Note: every value here is a machine-learned estimate of the named method's result; none was calculated or measured. Some random noise has been added.

The ML-estimated hybrid DFT (HSE06) value of the complex binding energy for neutral pair from neutral constituents (positive = bound) for interstitial B next to interstitial Cr in zinc-blende ZnSe (F-43m) is 3.08 eV.
Density functional theory with ML-estimated hybrid DFT (HSE06) puts the binding energy of the complex for neutral defects (positive = bound) for the silver–chlorine complex (Agᵢ–Clᵢ) in rhombohedral LaAlO₃ at 4.62 eV.
The short answer is that the ML-estimated hybrid DFT (HSE06) binding energy Eb (neutral defects, positive = bound) for a B atom occupying a Si lattice site neighboring a Bi atom occupying a N lattice site (BSi–BiN) in beta-trisilicon tetranitride is 2.9 eV.
[ML-estimated hybrid DFT (HSE06)] The binding energy (positive if they attract) (between neutral defects) for a vacancy of N next to Li on N's site in Si2N2O (Cmc21) is about 1.97 eV.
The short answer is that the ML-estimated hybrid DFT (HSE06) binding energy (positive = bound) for neutral defects for Sb on O's site next to interstitial Au in hexagonal La2O3 (P-3m1) is about 1.0 eV.
The ML-estimated hybrid DFT (HSE06) data give the binding energy (positive if they attract) (between neutral defects) for Al on Zr's site next to Se on O's site in HfZrO4 (Pc, an ordered alloy) as 1.7 eV.
Note that the ML-estimated hybrid DFT (HSE06) binding energy E$_{b}$ for neutral pair from neutral constituents (energy released on pairing) for the ruthenium-sulfur pair (Ru$_{\mathrm{i}}$–S$_{\mathrm{O}}$) in quartz-type germania is 0.2 eV.
Going by ML-estimated hybrid DFT (HSE06), the association energy (positive = bound) for neutral defects for the Fe–Mn complex (Fe_Si–Mn_i) in orthorhombic disilicon dinitride oxide (Si2N2O) (Cmc2_1) should be 6.2 eV.
For the Sr-Nb pair (Sr(Y)–Nb(i)) in cubic Y2O3, the complex binding energy (neutral defects, energy cost of separating the pair) at the ML-estimated hybrid DFT (HSE06) level of theory is 4.80 eV.
For a system consisting of the Cu-O pair (Cu_C–O_i) in cubic diamond (carbon), the ML-estimated hybrid DFT (HSE06) E_b for neutral defects (isolated defects minus complex) is 2.1 eV.
